Every entry in this file is a machine-learned estimate of what the listed functional would return, not a calculated or measured result. Some random noise has been added.

When the 1NN complex of Te substituting for S with an added Al atom on top of the layer in monolayer MoS2 is treated with surrogate HSE06, the neutral complex binding energy is 0.7 eV.
For the pair binding energy (energy of the isolated neutral defects minus that of the neutral pair) for the first-neighbour pair formed by Se occupying one S site and an adsorbed F atom in monolayer MoS2, the surrogate HSE06 value is about 0.68 eV.
Going by surrogate HSE06, the binding energy for a single Co adatom paired with a single Zn adatom at nearest-neighbour distance in monolayer MoTe2 (remark: all defects neutral) should be 1.7 eV.
For the nearest-neighbour pair of one Co atom in an interstitial position and Se substituting for C in 3C-SiC, surrogate HSE06 gives the neutral-pair binding energy (positive when the pair is more stable than its separate neutral parts) as 0.4 eV.
In this work, the defect-pair binding energy for Se occupying one S site immediately neighbouring an interstitial Cl atom in MoS2 (P63/mmc) (remark: all defects neutral) at the surrogate HSE06 level is 0.14 eV.
System: the 1NN complex of a vacancy left by a missing O atom with Nb occupying one Al site in LaAlO3; functional: surrogate HSE06; binding energy (separated minus paired, all defects neutral): 0.1 eV.
With surrogate HSE06, the pairwise binding energy for Hf at a site normally held by In and substitutional Ta on the In site side by side in bixbyite In2O3 (remark: all defects neutral) is -0.65 eV.
If surrogate HSE06 is used for the Cl-on-O substitution next to an extra Li atom between lattice sites in wurtzite ZnO, the resulting neutral-state binding energy is -0.1 eV.
Estimated pair stabilization energy (energy saved by combining two neutral defects into a neutral complex) for bulk hexagonal BN containing a single Ti interstitial and a single Si atom replacing N as nearest neighbours (surrogate HSE06): 3.76 eV.
Modelling an interstitial Co atom taken up by a vacancy left by a missing N atom in AlN (P63mc) with surrogate HSE06, one finds that the pairing energy (isolated neutral defects minus neutral pair, positive if bound) is 3.3 eV.
The surrogate HSE06 number for the neutral complex binding energy of an adsorbed F atom with Re on the Mo sublattice as its nearest neighbour in monolayer MoS2 is 1.2 eV.
Density functional theory with surrogate HSE06 puts the neutral-pair binding energy for substitutional F on the N site as a nearest neighbour of one Co atom in an interstitial position in cubic BN at about 3.61 eV.
Checked the surrogate HSE06 binding energy (neutral pair relative to its separate neutral parts, positive if bound) for an interstitial W atom and As on the O sublattice on neighbouring sites in La2O3 (P-3m1) and got about 3.69 eV.
Within the surrogate HSE06 approximation, the binding energy for the nearest-neighbour configuration of a vacant Zn site and an interstitial Ni atom in wurtzite ZnO (remark: all defects neutral) takes the value about 5.2 eV.
For the first-neighbour pair formed by Ca occupying one Ga site and the As-on-O substitution in β-Ga2O3 (remark: all defects neutral), the surrogate HSE06 binding energy is 0.85 eV.
Surrogate HSE06 | SiO2 (P3221) containing Te occupying one O site and substitutional Ca on the Si site as nearest neighbours | neutral-pair binding energy | 4.5 eV
Note that the surrogate HSE06 binding energy (neutral pair relative to its separate neutral parts, positive if bound) for substitutional C on the Ca site immediately neighbouring As at a site normally held by F in fluorite CaF2 is 7.4 eV.
Question: For the first-neighbour pair formed by an extra Na atom between lattice sites and vanadium at an interstitial site in GaN (P63mc) (remark: all defects neutral), what is the pairwise binding energy in surrogate HSE06? Answer: 1.5 eV.
